Estimated by a model fitted to DFT

At the ML-HSE06 level, lutetium on the hafnium site next to a V_Hf vacancy in ferroelectric orthorhombic HfO2 shows a pair binding energy for a Fermi level at the conduction band's bottom of -0.48 eV. At the ML-HSE06 level, Cu migration by the vacancy mechanism in Si (Fd-3m) (diamond-cubic, on Si's site, paired with a vacancy of Si, charge +1) shows a migration barrier of 1.06 eV. According to estimated HSE06, one W atom in place of a host Hf atom adjacent to the O monovacancy in HfZrO4 (Pc) (an ordered alloy) has a binding energy (attraction positive) for W_Hf(-2) + v_O(0) → W_Hf–v_O(-2) of 1.44 eV. According to estimated HSE06, sulfur at an oxygen site paired with an iron interstitial in theta-Al2O3 has an equilibrium binding energy at mid-gap of 0.19 eV. According to ML-predicted HSE06, Be at a Si site paired with a H atom at an interstitial site in 3C-SiC has a binding energy with pair and constituents neutral of 3.87 eV. According to ML-HSE06, a Fe interstitial paired with a K interstitial in zircon-type HfSiO4 (remark: shallow levels aren't counted) has a ε(+2/+1) above the valence band maximum of 3.66 eV. According to ML-HSE06, the first-neighbour pair formed by F at a site normally held by O and a single Se atom replacing O in cassiterite (SnO2) has an energy lowering upon pairing, F_O(+1) + Se_O(+2) → F_O–Se_O(+3) of -0.41 eV. According to ML-estimated HSE06, Mo on the C site paired with a S atom occupying a C site in diamond (C) has a binding energy (positive if they attract) (Mo_C(0) + S_C(0) → Mo_C–S_C(0)) of 2.55 eV. At the ML-predicted HSE06 level, Ca on the Zr sublattice and Y substituting for Zr on neighbouring sites in zircon, ZrSiO4 shows a reaction energy gain for Ca_Zr(0) + Y_Zr(0) → Ca_Zr–Y_Zr(0) of 0.51 eV. At the surrogate HSE06 level, the 1NN complex of P at a site normally held by Ge with a single La atom replacing Ge in α-quartz GeO2 (remark: shallow levels aren't counted) shows a transition level for +1/0 relative to the VBM of 1.39 eV. According to ML-HSE06, Lu at a site normally held by Ga adjacent to Ti on the Ga sublattice in wurtzite GaN (P63mc) has a binding energy (positive if they attract) (Fermi level at the valence band's top) of 0.15 eV. According to ML-estimated HSE06, the Al-on-Si substitution with Sn occupying one Si site as its nearest neighbour in beta-Si3N4 (P63/m) (remark: shallow levels aren't counted) has an energy of the -1/-3 transition above the valence band top of 4.64 eV. At the ML-estimated HSE06 level, a complex of Te replacing an O atom and Y replacing a Si atom in Si2N2O (Cmc21) (remark: shallow levels aren't counted) shows a +1/0 transition level relative to the CBM (downward) of 4.74 eV. At the ML-HSE06 level, the O_i defect next to La substituting for In in bixbyite In2O3 shows a complex binding energy for total charge +2 of 0.51 eV. According to ML-predicted HSE06, Mg on Mo's site next to a vacancy of S in bulk 2H-MoS2 has a binding energy of the complex formed via Mg_Mo(0) + v_S(0) → Mg_Mo–v_S(0) of 1.57 eV. According to ML-predicted HSE06, As in place of one N atom paired with Y in place of one Al atom in wurtzite AlN (P63mc) (remark: shallow levels aren't counted) has a location of ε(+4/+3) above the valence band edge of 0.26 eV. According to ML-predicted HSE06, a N_i interstitial beside P substituting for Ga in ZB GaAs has a Fermi-level-dependent binding energy at the valence band's top of 0.53 eV. At the ML-HSE06 level, the Ba-on-W substitution in the first coordination shell of an interstitial Na atom in bulk 2H-WS2 shows a binding energy of the complex formed via Ba_W(-1) + Na_i(+1) → Ba_W–Na_i(0) of 0.71 eV. At the ML-estimated HSE06 level, arsenic in place of one boron atom paired with oxygen at an arsenic site in zinc-blende BAs (remark: shallow levels aren't counted) shows a transition level above valence band (+1/0) of 1.39 eV. According to ML-predicted HSE06, Fe on In's site next to P on Zn's site in InGaZnO4 (P2/m) (an ordered alloy) (remark: shallow levels aren't counted) has a position of the +3/+2 level above the VBM of 1.68 eV. At the surrogate r2SCAN level, Pd migration by the interstitial mechanism in ZnTe (F-43m) (zinc-blende, charge 0) shows a migration barrier of 0.42 eV. At the estimated HSE06 level, Ca on Y's site next to interstitial F in bixbyite Y2O3 (remark: shallow levels aren't counted) shows a transition level above valence band (-1/-2) of 1.65 eV. At the ML-r2SCAN level, the F_Ta-V_Ta pair in WC-type TaN shows a migration enthalpy of 3.41 eV. At the ML-HSE06 level, a nearest-neighbor pair of a vacant In site and an Ag_In substitution in zinc-blende InP (remark: shallow levels aren't counted) shows a transition level above valence band (-1/-2) of 0.87 eV. According to ML-estimated HSE06, Ge on La's site next to interstitial Be in hexagonal La2O3 (P-3m1) has a complex binding energy, Ge_La(+1) + Be_i(+2) → Ge_La–Be_i(+3) of 0.54 eV. According to ML-estimated r2SCAN, diffusing Si interstitials in the 0 charge state in YOF (R-3m) (rhombohedral) has a long-range migration barrier of 1.35 eV. At the ML-predicted HSE06 level, In on La's site next to interstitial Ni in rhombohedral LaAlO3 (R-3c) shows a defect-pair binding energy for In_La(0) + Ni_i(0) + e⁻ → In_La–Ni_i(-1) of 0.69 eV. At the ML-predicted r2SCAN level, Bi in interstitial configuration in the +5 charge state in ZrO2 (monoclinic) shows a diffusion barrier of 2.42 eV. According to ML-estimated HSE06, a single F atom replacing O directly beside interstitial Cu in α-quartz SiO2 (P3221) (remark: shallow levels aren't counted) has a +2/0 level relative to the VBM of 3.35 eV. According to estimated r2SCAN, the +2 state of interstitially diffusing Mn in GaP (zinc-blende) has a kinetic barrier to long-range diffusion of 0.88 eV. According to ML-predicted HSE06, the first-neighbour pair formed by the C_Ca substitutional defect and one I atom in place of a host F atom in fluorite CaF2 has a binding energy associated with C_Ca(+2) + I_F(+2) → C_Ca–I_F(+4) of 0.94 eV. At the ML-predicted HSE06 level, a nearest-neighbor pair of interstitial N and Ba at a Ti site in rutile TiO2 (P42/mnm) shows a E_B (neutral) of 1.86 eV.